crystal; space group; theory; static dielectric constant κ
TaNaO3; C2; ML-r²SCAN; 31
K2Na4PI3; P-3m1; ML-r2SCAN and HSE06; 8
Cr7HoCa8F40; P21; ML-r2SCAN+U and HSE06; 7
Ir2Y4Ca2S3O9; P21/c; ML-r²SCAN; 21
Be3Cd4Si3O12Te; P-43n; ML-r²SCAN; 8
Sc2Cu2CaO6; I4/mmm; ML-r2SCAN+U and HSE06; 24
Mo2Ni4Zn2LuO14; P-1; ML-r2SCAN+U and HSE06; 16
IrCoF6; P-1; ML-PBEsol+U; 5.5
RbSbSeO4F2; Pna21; ML-r²SCAN; 10
CuSr4O5; R-3m; ML-r2SCAN and HSE06; 18
Ta6Rb8O19; R-3; ML-r²SCAN; 8
CrSrO4; Cmcm; ML-r²SCAN; 7
Ca3Sc4O9; R3; ML-r²SCAN; 23
Al2BeSiO6; I41/amd; ML-r²SCAN; 8
WMgCa2O6; C2/m; ML-r²SCAN; 22
Be4TeSe3; P2/m; ML-r2SCAN and r2SCAN+rVV10; 8
Ni3TeO6; P21/c; ML-r2SCAN+U and HSE06; 11
Cu2ScB3O8; C2/m; ML-r2SCAN and HSE06; 9
Sn2Sr5P6; Pbam; ML-r2SCAN and r2SCAN+rVV10; 15
LaTm3(BO3)4; R32; ML-HSE06; 13
LaB3O6; Ia-3; ML-r²SCAN; 9
TiOI2; Cmc21; ML-r²SCAN; 16
UAg2Sr2Te5; P2; ML-r2SCAN and HSE06; 16
InNaK2As2; Ibam; ML-r2SCAN and r2SCAN+rVV10; 12
Na4NiPdN12; P4/mmm; ML-HSE06; 7
IrZnF6; R-3; ML-r2SCAN and HSE06; 5.7
Na3BP2; C2/c; ML-r2SCAN and r2SCAN+rVV10; 9
Ag2Zn4Al2GeAs2S7; P-1; ML-r²SCAN; 10
Sn2Zr2SrBa3O12; P-1; ML-r²SCAN; 27
FeMn2BaH8; P-3m1; ML-r²SCAN; 14
Mg3Mo2O11Te; Pban; ML-r2SCAN, with HSE06's ε∞; 9
CuCaO2; I41/amd; ML-r2SCAN+U, with HSE06's ε∞; 14